* monoclinic AsBaInSe3 (C2/m, monoclinic): ML-r2SCAN+rVV10 hole effective mass 0.89 mₑ